Compound & Space group & Case & Theory & Remark & Result \\
\hline
CaF$_2$(111) (fluorite structure) with a Pb(111) overlayer & - & - & ML-r2SCAN+rVV10 with HSE06 band edges & - & Schottky barrier to the conduction band 3.60 eV \\
SeV$_2$Tc$_3$ & P4/mmm, no. 123 & - & ML-r2SCAN & - & shear modulus μ 85 GPa \\
W$_{15}$Ge & Pm$\bar{3}$m, no. 221 & - & ML-r2SCAN & - & predicted band gap 0.00 eV \\
Ba$_2$Rh$_3$Si$_5$(011) & Ibam, no. 72 & - & ML-r2SCAN & - & surface energy σ 0.90 J m-2 \\
AgSc–a-HfO$_2$ interface, interfacial oxygen 7 nm⁻² & - & - & ML-r2SCAN & a learned potential made the glass; this method failed a lab check & effective work function of the metal on the dielectric 3.56 eV \\
ScAlTiO$_5$ & P2$_1$/c, no. 14 & - & ML-r2SCAN & - & direction-averaged phonon thermal conductivity of the isotopically pure crystal at 300 K from the Boltzmann transport equation with r2SCAN 9.0 W/mK \\
AlN & P63mc & Sc on N's site & ML-HSE06 & further charges may be stable & (+/0) thermodynamic transition level above the valence band edge 3.52 eV \\
Ag$_2$MgGeO$_4$ & I$\bar{4}$, no. 82 & - & ML-r2SCAN & - & effective mass of holes 4.4 mₑ \\
ScSiSbS$_5$ & P$\bar{1}$, no. 2 & - & ML-r2SCAN+rVV10 & - & E$_{form}$ -1.04 eV atom⁻¹ \\
Ba$_2$AlSeS$_{18}$ & P2/m, no. 10 & temperature: 300 & ML-r2SCAN & - & direction-averaged phonon thermal conductivity of the isotopically pure crystal at 300 K from the Boltzmann transport equation with r2SCAN 0.50 W/mK \\
La$_2$Mn$_3$ZnCo$_6$Ge$_6$ & P$\bar{6}$, no. 174 & - & ML-r2SCAN & - & E$_{form}$ -0.33 eV atom⁻¹ \\
Sc5Te4 & I4/m & - & ML-r2SCAN & - & predicted band gap 0.00 eV \\
C$_4$H$_3$ClO$_4$ & P$\bar{1}$, no. 2 & - & ML-r2SCAN+rVV10 & - & electron band mass 6.1 mₑ \\
VAu$_2$/BP(110) interface & - & - & ML-r2SCAN & - & interface energy E$_{int}$ 1.57 J m-2 \\
SrCaLa$_5$Ag$_6$Au$_5$ & Cmce, no. 64 & - & ML-r2SCAN & - & bulk modulus B 61 GPa \\
Au(111) on CaF2(111) (fluorite structure) & - & - & ML-r2SCAN+rVV10 & this method failed a lab check & W$_{sep}$ 0.41 J m-2 \\
RbAgIn$_2$Te$_4$ & Pc, no. 7 & - & ML-r2SCAN & - & direction-averaged phonon thermal conductivity of the isotopically pure crystal at 300 K from the Boltzmann transport equation with r2SCAN 0.38 W/mK \\
interface of Al$_{0.9375}$In$_{0.0625}$N with Ga$_{0.3125}$Al$_{0.6875}$N on a (0001) Al$_{0.4375}$Ga$_{0.5625}$N substrate & - & - & ML-HSE06 + SOC & this method failed a lab check & valence band offset of In$_{0.0625}$Al$_{0.9375}$N with respect to Al$_{0.6875}$Ga$_{0.3125}$N -0.12 eV \\
KTlAgI3 & P21/m & - & ML-r2SCAN+rVV10 & - & bulk modulus B 15.4 GPa \\
SrAg$_4$Au$_2$ & P3, no. 143 & - & ML-r2SCAN & - & bulk modulus B 79 GPa \\
Ba$_2$HfO$_4$ & Pbam, no. 55 & - & ML-r2SCAN & - & electronic contribution to the dielectric constant from r2SCAN 4.03 \\
amorphous Sb$_{19}$Se$_{52}$Te$_{29}$ & - & - & an ML model of a learned potential & - & density 5.24 g/cc \\
amorphous Si$_{21}$In$_8$Se$_{71}$ & - & - & ML-r2SCAN+rVV10 & a learned potential made the glass & formation energy per atom (E$_{form}$) -0.35 eV atom⁻¹ \\
La$_3$Au$_2$Al$_3$(11$\bar{2}$1) & P$\bar{6}$2m, no. 189 & - & an ML model of the study of adsorption in HSE06+D4 (starting from r2SCAN's structures) & - & ΔE$_{ads}$(CO) at the HSE06-D4 level -1.74 eV \\
LiHg$_2$Ni$_4$AlS$_8$(0001) & R$\bar{3}$, no. 148 & - & ML-r2SCAN+U & - & ionization energy 5.15 eV \\
Sr2GaSn & Amm2 & - & ML-r2SCAN & - & predicted band gap 0.00 eV \\
Ag$_3$MoBr$_2$Cl$_6$ & C2/m, no. 12 & - & ML-r2SCAN+U+rVV10 & - & predicted band gap 0.00 eV \\
Mg$_3$MnCl$_8$ & R$\bar{3}$m, no. 166 & - & ML-HSE06 & - & ε$_∞$ 2.88 \\
ZnS & R3m & P on S's site & ML-HSE06 & further charges may be stable & (0/-) thermodynamic transition level above the valence band edge 0.98 eV \\
K$_2$TiO$_3$ & Cmcm, no. 63 & Nb substituting for Ti & ML-r2SCAN with HSE06 band edges & further charges may be stable & (+/0) thermodynamic transition level above the valence band edge 3.98 eV \\
Al$_2$SiO$_5$(001) (andalusite structure) with a Pd(001) overlayer & - & - & ML-r2SCAN+rVV10 with HSE06 band edges & - & Schottky barrier to the conduction band 4.09 eV \\
VPt$_3$/CdTe(001) interface & - & - & ML-r2SCAN with HSE06 band edges & this method failed a lab check & Schottky barrier to the conduction band 0.56 eV \\